Neural-network predictions for materials that may not exist (not first-principles results).

ML-r2SCAN with HSE06 band edges predicts that GaN(10-10) covered by LaGa2 (remark: this method failed a lab check) has an n-type SBH of 0.95 eV.